# Machine-learning estimates for real and hypothetical materials (not simulated directly)

Q: What does ML-HSE06 give for the O self-interstitial (O_i) in potassium aluminate (space group P6_3/mmc) (remark: further charges may be stable)?
A: The acceptor ionization energy (0/1−) is 3.3 eV.

Q: What does ML-r2SCAN with HSE06 band edges give for N on O's site in Na2HgO2 (space group I4/mmm) (remark: further charges may be stable)?
A: The acceptor ionization energy (0/1−) is 2.5 eV.

Q: What does ML-HSE06 give for substitutional Co on the Sn site (Co_Sn) in stannous sulfate (space group Cmcm) (remark: further charges may be stable)?
A: The acceptor ionization energy (0/1−) is 3.1 eV.

Task: estimate the ML-r2SCAN with HSE06 band edges result for substitutional N on the S site (N_S) in BeAg2SiS4 (space group I-4) (remark: further charges may be stable).
Answer: acceptor ionization energy (0/1−) 0.5 eV

Task: estimate the ML-DD-RSH-CAM result for substitutional Mg on the La site (Mg_La) in stillwellite-type LaSiBO5 (space group P3_1) (remark: further charges may be stable).
Answer: acceptor ionization energy (0/1−) 2.3 eV

Q: What does ML-HSE06 give for Li on Zn's site in Tm2ZnS4 (space group Pnma) (remark: further charges may be stable; 4f levels left out)?
A: The acceptor ionization energy (0/1−) is 0.2 eV.

Q: What does ML-HSE06 give for Sb on Se's site in Zn4Te3Se (space group P-43m) (remark: further charges may be stable)?
A: The acceptor ionization energy (0/1−) is 0.5 eV.

Q: What does ML-DD-RSH-CAM give for substitutional W on the Ta site (W_Ta) in lutetium tantalate (space group C2/c) (remark: further charges may be stable)?
A: The acceptor ionization energy (0/1−) is 5.1 eV.

Q: What does ML-HSE06 give for substitutional Be on the Lu site (Be_Lu) in CuLu3O5 (space group P-3c1) (remark: further charges may be stable)?
A: The acceptor ionization energy (0/1−) is 0.6 eV.

Q: What does ML-r2SCAN+rVV10 with HSE06 band edges give for substitutional Li on the Cd site (Li_Cd) in Zn2CdMgSe4 (space group I-42m) (remark: further charges may be stable)?
A: The acceptor ionization energy (0/1−) is 0.3 eV.

Task: estimate the ML-r2SCAN with HSE06 band edges result for substitutional Al on the Ge site (Al_Ge) in Ca2GeSiN4 (space group I-4) (remark: further charges may be stable).
Answer: acceptor ionization energy (0/1−) 0.8 eV

Q: What does ML-DD-RSH-CAM give for substitutional F on the S site (F_S) in GaCu2BS4 (space group I-4) (remark: further charges may be stable)?
A: The acceptor ionization energy (0/1−) is 2.1 eV.